Estimates, from a fitted model

Columns: ML-estimated thermal conductivity [W/m·K]; ML-estimated bulk modulus [GPa]; ML-estimated formation enthalpy per atom [eV/atom]
Li3EuCl6 is 1.4, 30, -2.25
GaAsPt₅ is 14, 200, -0.39
Sm₀.₀₃Nd₀.₉₇ is 10, 33, -0.05
Ce₁.₇₃Yb₀.₂₇Si₂O₇ is 3.0, 130, -3.57
La3MnSb5 is 6.9, 65, -1.03
Se₀.₁S₀.₉O₃ is 2.4, 14, -1.16
Ba₀.₉₉₉B₀.₀₀₁F₂.₀₀₁ is 6.4, 57, -4.19
Cs3SbSe4 is 0.56, 14, -1.04
Zn₆BiB₃S₁₂ [No. 14] is 1.3, 46, -0.72
La₄Te₃N₂ is 2.0, 50, -1.82
Cu₃SeIO₃ is 1.0, 49, -0.58
K₂SiSb₂ is 1.5, 19, -0.40
NdCoSb is 1.8, 90, -0.77
LiCa₂ReO₆ is 2.5, 110, -2.55
Sn₀.₉Si₀.₁O is 2.4, 36, -1.59
Al₀.₀₆Ge₂.₉₄N₄ is 32, 190, -0.22
LiPrO2 is 2.4, 110, -3.10
AgBiTeO [P4/nmm] is 0.61, 66, -0.59
MnTiSe3 is 1.5, 47, -1.06
YRb3Na3Au3Cl18 is 0.69, 14, -1.46
Eu₂Lu₂O₂₁Si₆Yb₂ is 4.3, 140, -3.48
YAgSe₂ is 1.0, 54, -1.39
TlPrS₂ is 1.2, 43, -1.65
Cd2Hf is 21, 90, -0.14